These calculated values have been blurred a little, so none is exact.

The approximate hybrid DFT (HSE06) result for the donor level (+/0) above E$_{v}$ of a substitutional Sc impurity at the Zr site next to a H interstitial in baddeleyite (ZrO$_{2}$) is 0.55 eV.
Applied to a substitutional Ti impurity at the Al site next to a substitutional Zn impurity at the Al site in alpha-Al$_{2}$O$_{3}$ (R-3c, #167), approximate hybrid DFT (HSE06) gives the double donor level (2+/+) above E$_{v}$ as 0.3 eV.
Estimated transition level (4+/2+) above E$_{v}$ for a substitutional Al impurity at the Ga site next to a substitutional C impurity at the O site in monoclinic Ga$_{2}$O$_{3}$ (remark: Al_Ga–C_O(+4) has rearranged away from the named sites; Al_Ga–C_O(+2) has rearranged away from the named sites; the host may rearrange around Al_Ga–C_O(+2)) (approximate hybrid DFT (HSE06)): 2.7 eV.
Modelling a substitutional Sc impurity at the Zr site in m-ZrO$_{2}$ with approximate DFT (r2SCAN), one finds that the acceptor level (0/-) above E$_{v}$ is 0.25 eV.
Question: For the Al vacancy in alpha-Al$_{2}$O$_{3}$ (R-3c, #167) (remark: v_Al can rearrange into a lower defect), what is the double acceptor level (-/2-) above E$_{v}$ in approximate DFT (r2SCAN)? Answer: 1.2 eV.
If approximate hybrid DFT (HSE06) is used for a substitutional Ge impurity at the La site next to the La vacancy in hexagonal La$_{2}$O$_{3}$ (P-3m1, #164) (remark: the host may rearrange around Ge_La–v_La(0); Ge_La–v_La can rearrange into a lower defect), the resulting transition level (0/2-) above E$_{v}$ is about 1.77 eV.
Going by approximate PBE0, the transition level (2+/0) above E$_{v}$ for a substitutional Hf impurity at the Al site next to a substitutional Hf impurity at the Al site in rhombohedral perovskite LaAlO$_{3}$ (remark: the host may rearrange around Hf_Al–Hf_Al(0)) should be 5.18 eV.
[approximate PBE0] The acceptor level (0/-) above E$_{v}$ for a substitutional Al impurity at the Si site next to a substitutional C impurity at the Si site in beta-Si$_{3}$N$_{4}$ (P6$_{3}$/m, #176) is about 1.6 eV.
Entry for a substitutional Si impurity at the La site next to a substitutional Zr impurity at the La site in hexagonal La$_{2}$O$_{3}$ (remark: the host may rearrange around Si_La–Zr_La(+3)): approximate DFT (r2SCAN) triple donor level (3+/2+) above E$_{v}$ = about -0.48 eV.
The approximate PBE0 functional places the double acceptor level (-/2-) above E$_{v}$ for a substitutional Nb impurity at the Hf site next to a F interstitial in monoclinic HfO$_{2}$ (P2$_{1}$/c, #14) (remark: Nb_Hf–F_i can rearrange into a lower defect) at about 5.2 eV.
The approximate DFT (r2SCAN) functional places the donor level (+/0) above E$_{v}$ for a C substitutional next to a Cl interstitial in Si-I (remark: the host may rearrange around C_Si–Cl_i(0)) at 0.92 eV.
In approximate DFT (r2SCAN), the triple donor level (3+/2+) above E$_{v}$ associated with a substitutional Sn impurity at the Ga site next to a substitutional W impurity at the In site in InGaZnO$_{4}$ (P2/m, #10, an ordered alloy) (remark: Sn_Ga–W_In(+3) can rearrange into a lower defect; Sn_Ga–W_In(+2) can rearrange into a lower defect) is 1.5 eV.
Using approximate DFT (r2SCAN), we find that the transition level (0/2-) above E$_{v}$ for a H interstitial next to a H interstitial in theta-Al$_{2}$O$_{3}$ is 3.92 eV.
For a substitutional Al impurity at the Zr site next to a substitutional Sc impurity at the Hf site in ordered Hf$_{0.5}$Zr$_{0.5}$O$_{2}$ (Pc, #7, an ordered alloy) (remark: the host may rearrange around Al_Zr–Sc_Hf(0); Al_Zr–Sc_Hf can rearrange into a lower defect), the transition level (0/2-) above E$_{v}$ at the approximate DFT (r2SCAN) level of theory is about 0.48 eV.
Approximate hybrid DFT (HSE06) transition level (+/-) above E$_{v}$ for a substitutional Ge impurity at the Si site next to a Na interstitial in α-quartz SiO$_{2}$ (P3$_{2}$21, #154) (remark: the host may rearrange around Ge_Si–Na_i(-1)): about 5.05 eV.
Property: double acceptor level (-/2-) above E$_{v}$; system: an In-vacancy complex in diamond-cubic Ge (Fd-3m, #227); approximate hybrid DFT (HSE06) value: about 0.49 eV.
At the approximate DFT (r2SCAN) level, the donor level (+/0) above E$_{v}$ for Al on Hf's site next to interstitial H in HfZrO4 (Pc, an ordered alloy) is about -0.43 eV.
For a substitutional C impurity at the O site next to a substitutional N impurity at the O site in m-ZrO$_{2}$ (remark: a level of C_O–N_O may be missing), the approximate hybrid DFT (HSE06) triple donor level (3+/2+) above E$_{v}$ is 2.4 eV.
